Estimated by a model fitted to DFT

1. 4H-SiC (P63mc), B on Si's site next to Ru on C's site: surrogate HSE06 hybrid DFT (remark: shallow levels aren't counted) transition level above valence band (+3/+2) 1.12 eV
2. HfO2 (Pca21), Au migration by the interstitial mechanism, polar orthorhombic, charge +1: ML-r2SCAN meta-GGA migration barrier 1.22 eV
3. beta-Ga2O3 (C2/m), Ti on Ga's site next to interstitial N: ML-estimated HSE06 hybrid DFT binding energy (positive if they attract) (Ti_Ga(+1) + N_i(0) → Ti_Ga–N_i(+1)) 0.18 eV
4. theta-Al2O3 (C2/m), Hf on Al's site next to interstitial K: ML-estimated HSE06 hybrid DFT binding energy (positive if they attract) (Hf_Al(+1) + K_i(+1) → Hf_Al–K_i(+2)) -0.36 eV